Surrogate-model predictions for possibly hypothetical materials (not calculations)

formula, space group, system, functional, result
MgGa2Se4, Fd-3m, -, ML-r2SCAN+rVV10, shear modulus 22.9 GPa
Zn8Se7Te, F-43m, -, ML-r2SCANh, static permittivity 9.2
Ba₂CaBi₂, Ibam, "calcium–barium anti-site defect pair, charge: 0", ML-DFT (r2SCAN), energy to exchange two nearby atoms 0.61 eV
Ba₄Ca₄Mg₃Ni₃₂Pd₃, Cc, -, ML-DFT (r2SCAN), estimated band gap 0.00 eV
HfO₂ (010) [Pbca] on a CaZn₂P₂ (0001) substrate, -, -, ML-r2SCAN+rVV10 with HSE06 band edges, valence offset (film less substrate) -3.91 eV
TeSe, P4₂/m, temperature: 300, ML-DFT (r2SCAN), mean lattice thermal conductivity with one isotope of each element at 300 K by the Boltzmann equation in r2SCAN 1.34 W/(m K)
LaMgAuZn₂(1 5 2) surface, Imm2, -, an ML model of the study of adsorption in HSE06 (starting from r2SCAN's structures), adsorption energy of H by HSE06 -0.46 eV
Sc₂Cr₃Ge₄, Pnma, -, ML-DFT (r2SCAN), bulk modulus 95 GPa